Q: What does ML-r²SCAN+rVV10 with HSE06 band edges give for hexagonal Be(0001) on a rhombohedral CuAlO2(01-12) substrate (remark: this method failed a lab check)?
A: The electron barrier is 1.81 eV.

Q: What does ML-r²SCAN+rVV10 with HSE06 band edges give for tetragonal WB(001) on a cubic PbSe(111) substrate (remark: this method failed a lab check)?
A: The electron barrier is -0.10 eV.

Task: estimate the ML-r²SCAN+rVV10 with HSE06 band edges result for Pm-3m MgPd(100) on Pmc21 ScAlN2(010) [wurtzite (10-10)] (remark: this method failed a lab check).
Answer: electron barrier 2.42 eV

Task: estimate the ML-r²SCAN+rVV10 with HSE06 band edges result for cubic Cu3Au(110) on a perovskite LaLuO3(111) substrate (remark: this method failed a lab check).
Answer: electron barrier 3.51 eV

Task: estimate the ML-r²SCAN+rVV10 with HSE06 band edges result for rhombohedral HgIn(01-12) on a zircon-type HfSiO4(110) substrate, coincidence cell 2 (remark: this method failed a lab check).
Answer: electron barrier 2.06 eV

Task: estimate the ML-r²SCAN+rVV10 with HSE06 band edges result for bcc W(110) on a rhombohedral LiTaO3(11-20) substrate (remark: this method failed a lab check).
Answer: electron barrier 1.09 eV

Task: estimate the ML-r²SCAN+rVV10 with HSE06 band edges result for 1T-PdTe2(0001) on a hexagonal MoTe2(0001) substrate (remark: this method failed a lab check).
Answer: electron barrier 0.61 eV

Q: What does ML-r²SCAN+rVV10 with HSE06 band edges give for delafossite PtCoO2(01-12) on an orthorhombic Zn2SnO4(100) [spinel (110)] substrate (remark: this method failed a lab check)?
A: The electron barrier is 0.54 eV.

Task: estimate the ML-r²SCAN+rVV10 with HSE06 band edges result for fcc Au(111) on a rhombohedral ZnPtF6(11-20) substrate (remark: this method failed a lab check).
Answer: electron barrier 0.57 eV

Q: What does ML-r²SCAN+rVV10 with HSE06 band edges give for cubic Pd16S7(110) on a rhombohedral CuInO2(01-12) substrate (remark: this method failed a lab check)?
A: The electron barrier is 0.63 eV.

Task: estimate the ML-r²SCAN+rVV10 with HSE06 band edges result for Fm-3m Pt(111) on P63/mmc MoSe2(0001) (remark: this method failed a lab check).
Answer: electron barrier 0.77 eV

Q: What does ML-r²SCAN+rVV10 with HSE06 band edges give for orthorhombic BaPd(010) on a SiO2(101) (P41212) substrate, coincidence cell 2 (remark: this method failed a lab check)?
A: The electron barrier is 2.23 eV.

Q: What does ML-r²SCAN+rVV10 with HSE06 band edges give for cubic LaPb3(110) on a cubic GaAs(100) substrate, coincidence cell 4 (remark: this method failed a lab check)?
A: The electron barrier is 0.74 eV.

Q: What does ML-r²SCAN+rVV10 with HSE06 band edges give for orthorhombic Ni2Ge(001) on a tetragonal InGaP2(100) [zincblende (110)] substrate (remark: this method failed a lab check)?
A: The electron barrier is 0.89 eV.

Q: What does ML-r²SCAN+rVV10 with HSE06 band edges give for R-3m Y2C(0001) on Fm-3m Mg2Sn(110) (remark: this method failed a lab check)?
A: The electron barrier is -0.03 eV.

Task: estimate the ML-r²SCAN+rVV10 with HSE06 band edges result for cubic ZrN(100) on a hexagonal SrCuAs(0001) substrate (remark: this method failed a lab check).
Answer: electron barrier 0.70 eV

Q: What does ML-r²SCAN+rVV10 with HSE06 band edges give for monoclinic TiO(20-1) on a monoclinic ZrSe3(001) substrate (remark: this method failed a lab check)?
A: The electron barrier is 0.14 eV.

Task: estimate the ML-r²SCAN+rVV10 with HSE06 band edges result for tetragonal TiAl(001) on a cubic CdS(100) substrate (remark: this method failed a lab check).
Answer: electron barrier 0.44 eV

Task: estimate the ML-r²SCAN+rVV10 with HSE06 band edges result for hexagonal TaB2(10-11) on a monoclinic MgGeO3(110) substrate (remark: this method failed a lab check).
Answer: electron barrier 0.49 eV

Task: estimate the ML-r²SCAN+rVV10 with HSE06 band edges result for Fm-3m Ni(100) on F-43m BN(110) (remark: this method failed a lab check).
Answer: electron barrier 3.10 eV

Task: estimate the ML-r²SCAN+rVV10 with HSE06 band edges result for hexagonal Ta2GaC(0001) on an orthorhombic CaZrO3(010) substrate (remark: this method failed a lab check).
Answer: electron barrier 1.44 eV

Q: What does ML-r²SCAN+rVV10 with HSE06 band edges give for cubic Ir3Ge7(100) on a monoclinic Cu2SiS3(010) substrate (remark: this method failed a lab check)?
A: The electron barrier is 1.59 eV.

Q: What does ML-r²SCAN+rVV10 with HSE06 band edges give for trigonal NiTe2(0001) on a triclinic Ca2V2O7(001) substrate (remark: this method failed a lab check)?
A: The electron barrier is 1.20 eV.

Q: What does ML-r²SCAN+rVV10 with HSE06 band edges give for bcc Mo(110) on a cubic Sc2O3(100) substrate, coincidence cell 2 (remark: this method failed a lab check)?
A: The electron barrier is 1.62 eV.

Task: estimate the ML-r²SCAN+rVV10 with HSE06 band edges result for orthorhombic Co2Si(001) on a rhombohedral GaF3(01-12) substrate (remark: this method failed a lab check).
Answer: electron barrier 1.54 eV

Task: estimate the ML-r²SCAN+rVV10 with HSE06 band edges result for tetragonal WSi2(101) on a rhombohedral MoS2(0001) substrate (remark: this method failed a lab check).
Answer: electron barrier 0.69 eV

Q: What does ML-r²SCAN+rVV10 with HSE06 band edges give for cubic LaPt2(110) on a tetragonal ZnF2(100) substrate, coincidence cell 2 (remark: this method failed a lab check)?
A: The electron barrier is 0.82 eV.

Q: What does ML-r²SCAN+rVV10 with HSE06 band edges give for R-3m LiPb(11-20) on Fm-3m LiI(100) (remark: this method failed a lab check)?
A: The electron barrier is 2.13 eV.

Task: estimate the ML-r²SCAN+rVV10 with HSE06 band edges result for I4/mmm Pt2Si(101) on P-4m2 AlInAs2(100) [zincblende (110)] (remark: this method failed a lab check).
Answer: electron barrier 0.71 eV

Q: What does ML-r²SCAN+rVV10 with HSE06 band edges give for Fm-3m TiN(100) on Fm-3m SrTe(100) (remark: this method failed a lab check)?
A: The electron barrier is 0.43 eV.

Task: estimate the ML-r²SCAN+rVV10 with HSE06 band edges result for fcc Al(100) on a trigonal Ge2Sb2Te5(0001) substrate (remark: this method failed a lab check).
Answer: electron barrier 0.01 eV

Q: What does ML-r²SCAN+rVV10 with HSE06 band edges give for tetragonal MoSi2(101) on a hexagonal CaAgAs(10-10) substrate (remark: this method failed a lab check)?
A: The electron barrier is -0.07 eV.